Rough figures, taken from calculations and perturbed at random

Calculations on a Lu–N defect pair (LuHf–NO) in monoclinic hafnium dioxide with approximate HSE06 yield a binding energy (positive if they attract) (Fermi level at mid-gap) of -0.36 eV.